Estimates, from a fitted model

# ML-estimated index of refraction; ML-estimated band gap [electron volts]; ML-estimated bulk modulus [GPa]; ML-estimated atomic volume [Å³]; ML-estimated Debye temperature [kelvin]
Pb2ICl2N3 is 2.32 2.88 26.1 24 150
Ir0.67Te0.1Se1.9 is 4.19 0.71 91 20 250
EuFe3F12 is 1.56 3.29 40.3 13.6 340
SbS is 3.96 1.29 26.8 25 200
NaBH2CO5 is 1.50 6.65 32.5 9.9 440
Sr7Ti3B6Mo2O26 is 1.92 2.66 104 12.2 470
Rb0.25K0.75F is 1.37 10.20 30.9 20 300
TaO3 is 2.28 3.75 148 12.2 410
H8CIN3O is 1.65 4.40 12.3 11.6 230
Rb2PdO6 (Fm-3m, #225) is 1.81 2.12 25.1 16.9 210
BaH2N2O7 is 1.60 4.51 27.7 12.2 260
(NH4)2PdBr4 is 1.88 1.89 13.9 14.8 190
Zn0.9268Hg0.0592Te0.755Sb0.259 is 3.10 1.33 50 28 220
TlCl0.3N0.7O4 is 1.77 3.97 33.9 15.2 190
P4/mnc Tl4CdBr6 is 2.18 3.14 18.3 32 110
SrH2O7Br2 is 1.68 5.14 32.4 13.7 280
LuGa3(AlS3)4 is 2.28 3.37 48.5 22 320